Properties predicted by machine learning for known or invented materials (not simulated directly):

ML-r2SCAN+rVV10 shifted to the HSE06 gap gives BaSrPb2F12 [P6_3mc] an onset of direct absorption at 10 per μm of 5.83 eV.
ML-r2SCAN+rVV10 gives a-Ta2O5–MgO–Ga2O3 (31.7 mol% Ta2O5, 59.2 mol% MgO, 9.2 mol% Ga2O3) (remark: a learned potential made the glass) a mean bond length of 1.994 Å.